Properties predicted by machine learning for possibly hypothetical materials (not simulated directly).

[ML-HSE06+SOC] interface of GaAsSb (Sb fraction 0.625) with AlPSb (Sb fraction 0.5625) on In0.875Ga0.125As(001) (remark: this method failed a lab check): band offset VBM(GaAs0.375Sb0.625) − VBM(AlP0.4375Sb0.5625) = 0.53 eV
[ML-DFT-r2SCAN] BaAg2Se2 (10-12) surface (P-3m1, trigonal): specific surface energy = 0.37 J m-2
[ML-r2SCAN with HSE06's shift] amorphous La32As16Te27S25 (remark: a learned potential made the glass; this method failed a lab check): predicted Tauc optical gap = 1.67 eV
[ML-DFT-r2SCAN] YCu4Sn2 (P4_2/mnm, tetragonal): bulk modulus K = 103 GPa
[ML-DFT-PBEsol] Rh2RuSb (Fm-3m, cubic): resistivity ρ at 300 K = 35.0 micro-ohm cm
[ML-r2SCAN with HSE06 band edges] lead fluoride sulfate (C2/c, monoclinic), Cu substitutional on Pb, in the growth regime where the defect forms most readily (remark: further charges may be stable): E_form (EF at midgap) = 0.59 eV
[ML-DFT-r2SCAN] glassy titanium-germanium-antimony-selenium (47 at.% Ti, 15 at.% Ge, 23 at.% Sb and 15 at.% Se) (remark: a learned potential made the glass): ε(0) = 20.1
[ML-r2SCAN+rVV10 with HSE06 band edges] tetragonal ZrS(001) contact on rhombohedral NaTmS2(10-14) (remark: this method failed a lab check; 4f levels left out): electron injection barrier = 0.77 eV
[ML-r2SCAN+rVV10] glassy Al34.9Hf7.7O36.7N20.7 (remark: a learned potential made the glass): volumetric mass density = 4.69 g/cm3
[ML-r2SCAN with HSE06 band edges] AlGaN2(10-10) contacted by RuAl (remark: this method failed a lab check): electron injection barrier = 2.07 eV
[an ML model of a learned potential] glassy Sr-Al-Si-O (cation ratio Sr:Al:Si = 49:28:23): volumetric mass density = 3.64 g/cm3
[ML-r2SCAN+rVV10] 1L SnSe/Au(100) interface: unrelaxed W_sep = 1.02 J m-2
[ML-r2SCAN+rVV10] Rb2HfGe2O6 (R-3m, rhombohedral): shear modulus = 56 GPa
[ML-DFT-r2SCAN] Ca3Y6Th2Te12Se4 (P-1): heat of formation = -1.82 eV/atom
[an ML model of a dielectric-dependent hybrid+SOC] interface of β-(In0.25Ga0.75)2O3 with β-(In0.125Ga0.875)2O3 on β-Al1.25In0.5Ga0.25O3(−201) (remark: this method failed a lab check): band offset CBM(β-In0.25Ga1.75O3) − CBM(β-In0.5Ga1.5O3) = 0.09 eV
[ML-DFT-r2SCAN] Sr6NiAg (10-10) surface (P-31c, trigonal): specific surface energy = 0.43 J m-2